Approximate values: calculated results with some random noise added.

If you need the complex binding energy (positive if bound) for neutral defects for the S_As-Te_As complex in CuAu-type InGaAs₂ (alloy with ordered site occupancy), approximate HSE06 gives -0.21 eV.
The entry for the S_O-Zr_Hf complex in baddeleyite-type HfO₂ (remark: S_O–Zr_Hf(+6) has rearranged away from the named sites; S_O–Zr_Hf(+6) may not be converged; the host may rearrange around S_O(+6); S_O(+6) may not be converged) records the approximate PBE0 complex binding energy (positive if bound) for (S_O-Zr_Hf) (q = +6) formed from S_O (q = +6) + Zr_Hf (q = 0) as -0.40 eV.
For a system consisting of the N_O-Sr_Zr complex in m-ZrO₂ (remark: N_O–Sr_Zr(0) has rearranged away from the named sites; the host may rearrange around N_O–Sr_Zr(0); the host may rearrange around Sr_Zr(0)), the approximate HSE06 complex binding energy (positive if bound) for neutral defects is about 2.39 eV.
Approximate r²SCAN (VASP, unrelaxed) predicts the change in n-type Schottky barrier height for substitutional S on Si site 3 (1 Ge and 3 Si neighbours) in plane 5 of the a-Ti₀.₅₀(Si,Ge)0.50/Si₀.₅Ge₀.₅ contact (wide sample 3) to be about -0.68 eV.
For the Ga_Al-Zr_Al complex in AlN, approximate HSE06 gives the complex binding energy (positive if bound) for neutral defects as -0.34 eV.
For the highest TS energy among impurity hops for diffusion of the Mg_Ti-V_Ti complex in C54 TiSi₂ (remark: 2 of the search's elastic bands or relaxations gave no result, which could hide a lower path), the approximate r2SCAN value is about 2.6 eV.
What does approximate r²SCAN+rVV10 give for the unrelaxed W_sep of monolayer PdSe2 on Ti(10-11) (remark: the sheet didn't stay whole)? about 6.42 J m-2.
Estimated (-2/-3) CTL above the VBM for the C_O-Sr_Hf complex in HfZrO₄ (Pc, alloy with ordered site occupancy) (approximate PBE0): about 4.6 eV.
For Ga in Al at 450 K, the free energy of grain boundary segregation at the approximate r2SCAN level of theory is -0.14 eV.
The approximate r²SCAN (Ansatz, on a learned potential's structure, coarse mesh) data give the segregation energy normalized by the number of defects for a (11-23) grain boundary in Ru with C in hole 1 as about -1.15 eV.
